Machine-learning estimates, not calculations

Calculations on TbHg(100) (Pm$\bar{3}$m) with a CrB(010) (Cmcm) overlayer with ML-predicted r²SCAN+rVV10 yield a work of interfacial separation of 3.8 J m⁻². With ML-predicted r²SCAN+rVV10, we obtain for GdTaO$_4$(11$\bar{1}$) (P2/c) with a Ti$_5$Te$_4$(110) (I4/m) overlayer (remark: this method failed a lab check: work of separation) a work of interfacial separation of 0.5 J m⁻². With ML-predicted r²SCAN+rVV10, we obtain for AgCl(100) (Fm$\bar{3}$m) with a NbAs(001) (I4$_1$md) overlayer (remark: this method failed a lab check: work of separation) a work of interfacial separation of 2 J m⁻². Calculations on Cu$_3$Ge(100) (Pmmn) with a CoSn(0001) (P6/mmm) overlayer with ML-predicted r²SCAN+rVV10 yield a work of interfacial separation of 3.5 J m⁻². With ML-predicted r²SCAN+rVV10, we obtain for Ir(111) on WSi2(110) (molybdenum disilicide structure) (remark: this method has passed no lab check, and failed one on pairs that react) a work of separation (WoS) of 4.8 J m⁻². Calculations on Fm-3m DyH2(110) on Pnma NiSi(111) with ML-predicted r²SCAN+rVV10 yield a work of interfacial separation of 2.6 J m⁻². Calculations on ZnIn$_2$Se$_4$(001) (I$\bar{4}$) with a Sn(100) (I4$_1$/amd) overlayer with ML-predicted r²SCAN+rVV10 (remark: this method failed a lab check: work of separation) yield a work of interfacial separation of 0.8 J m⁻². Calculations on BaPd(010) (Cmcm) with a ZrB$_{12}$(110) (Fm$\bar{3}$m) overlayer with ML-predicted r²SCAN+rVV10 yield a work of interfacial separation of 2.2 J m⁻². Calculations on TiSi$_2$(021) (Cmcm) with an YMg(110) (Pm$\bar{3}$m) overlayer with ML-predicted r²SCAN+rVV10 yield a work of interfacial separation of 2.7 J m⁻². With ML-predicted r²SCAN+rVV10, we obtain for Ni$_3$Si(100) (Pm$\bar{3}$m) with a Ta$_2$Se(001) (P4/nmm) overlayer a work of interfacial separation of 2 J m⁻². With ML-predicted r²SCAN+rVV10, we obtain for CaIr$_2$P$_2$(10$\bar{1}$0) (P3$_2$21) with a KBr(110) (Fm$\bar{3}$m) overlayer a work of interfacial separation of 0.6 J m⁻². With ML-predicted r²SCAN+rVV10, we obtain for V$_2$C(110) (Pbcn) with a LuIr$_2$(110) (Fd$\bar{3}$m) overlayer a work of interfacial separation of 6.2 J m⁻².